According to ML-DFT-r2SCAN, the (10-2) surface of Pt3Ge5 (P21/c) has a γ_surf of 1.02 J/m².
According to ML-r²SCAN with HSE06 band edges, Sc on the Sr site in AsCuSr (P63/mmc, No. 194) (remark: further charges may be stable) has a charge-state transition level (1+/0) referenced to the VBM of 0.35 eV.
According to ML-DFT-r2SCAN, CsCu2NbO4 (I4/mcm) has an electron effective mass of 1.18 m_0.
At the ML-r²SCAN+rVV10 level, a (11-2) slab of Br3F5GeNaTl (C2/c, No. 15) shows a γ_surf of 0.23 J/m².
At the ML-DFT-r2SCAN level, a (211) slab of As2CdSn (I-42d, No. 122) shows a γ_surf of 0.62 J/m².
At the ML-HSE06+SOC level, ZnxCd1−xSe (x = 0.375)/InP (substrate: InAs(001)) (remark: this method failed a lab check) shows an electron barrier from Zn0.375Cd0.625Se into InP of 0.02 eV.
At the ML-r²SCAN+rVV10 with HSE06 band edges level, P-4m2 Si3Ge(110) [diamond structure (100)] on Fm-3m PbSe(100) shows a hole barrier from Si3Ge into PbSe of -0.02 eV.
At the ML-DFT-r2SCAN level, a (001) slab of Au2La2Ta (C2/m, No. 12) shows a workfunction of 2.75 eV.
At the ML-DFT-r2SCAN level, non-crystalline Si0.87Sr0.13O0.935N0.623 (remark: a learned potential made the glass) shows a predicted bandgap energy with band tails included of 3.38 eV.
According to ML-DFT-r2SCAN, CaFNaNb2P6 (Imma, No. 74) has a predicted energy gap of 0.40 eV.
At the ML-r²SCAN with HSE06's shift level, non-crystalline Sb19Ge6Se54S21 (remark: a learned potential made the glass; this method failed a lab check) shows a predicted optical band gap (Tauc) of 1.47 eV.
At the ML-DFT-r2SCAN level, the (103) surface of Nb5As4C2 (P4/nbm) shows a γ_surf of 1.27 J/m².